Properties predicted by machine learning.

[ML-r2SCAN+rVV10] cubic calcium fluoride (111)/tetragonal copper zinc germanium sulfide (001) interface (remark: this method failed a lab check): work of separation (WoS) = 0.37 J m-2
[ML-r2SCAN+rVV10] tetragonal InGaAs2(100) [zincblende (110)]/rhombohedral boron(10-11) interface (remark: this method failed a lab check): work of separation (WoS) = 2.14 J m-2
[ML-r2SCAN+rVV10] orthorhombic CaTi2O4(001)/orthorhombic niobium monoboride (010) interface (remark: this method failed a lab check): work of separation (WoS) = 2.97 J m-2
[ML-r2SCAN+rVV10] bct indium(001)/B1 cadmium oxide (100) interface (remark: this method failed a lab check): work of separation (WoS) = 0.95 J m-2
[ML-r2SCAN+rVV10] face-centered cubic silver(111)/tetragonal cadmium diarsenide (110) interface (remark: this method failed a lab check): work of separation (WoS) = 1.11 J m-2
[ML-r2SCAN+rVV10] hexagonal rhenium(0001)/ReO3-type uranium trioxide (100) interface (remark: this method failed a lab check): work of separation (WoS) = 2.00 J m-2
[ML-r2SCAN+rVV10] P4/nmm CuMnAs(110) on Fm-3m KBr(100) (remark: this method failed a lab check): work of separation (WoS) = 0.41 J m-2
[ML-r2SCAN+rVV10] tetragonal TiGa3(101)/trigonal hafnium disulfide (0001) interface (remark: this method failed a lab check): work of separation (WoS) = 0.81 J m-2